Predictions of a model fitted to DFT.

When K2NaAl10Si12Sb11 in Ibam, no. 72 is calculated with ML-r2SCAN+rVV10, the electron mass (along c) is 0.97 m_e.

We ran ML-r2SCAN+U on LaMo2O6 in P21, no. 4 and found that its distance to the next conduction band of its spin is 0.02 eV.

We ran ML-r2SCAN on Y2Pd5Si2 in P4/mmm, no. 123 and found that its Young's modulus is 152 GPa.

When LaAu6Pd in Pmm2 is calculated with ML-r2SCAN, the plasmonic quality −ε1/ε2 at 633 nm is 0.43.

When Cs2LiAs in Cmcm, no. 63 is calculated with ML-r2SCAN + SOC, the conduction spin splitting is 0.0 meV.

When CoSc2F8 in P21/c, no. 14 is calculated with ML-r2SCAN+U shifted to the HSE06 gap, the onset of direct absorption at 10 per μm is 7.73 eV.

When InGaTaS4 in Imma, no. 74 is calculated with ML-r2SCAN, the colour CIELAB (L*) is 58.1.

We ran ML-r2SCAN on Pd7Zn3 in C2/m, no. 12 and found that its resistivity times mean free path along worst axis is 18.7 ×10⁻¹⁶ Ω m².

We ran ML-r2SCAN on Ca2RhCu(0001) surface in P-3, no. 147 and found that its tensile surface stress averaged over directions is 0.74 N/m.

When FeRhNbO6 in P42nm, no. 102 is calculated with ML-r2SCAN+U shifted to the HSE06 gap, the refractive index at 589 nm is 3.15.

We ran ML-r2SCAN+rVV10 on tin diselenide(0001) surface in P-3m1, no. 164 (from the bulk band edges) and found that its electron affinity is 5.47 eV.

We ran ML-r2SCAN on Mg4GeSi in Cmmm, no. 65 and found that its volume is 21.3 Å³/atom.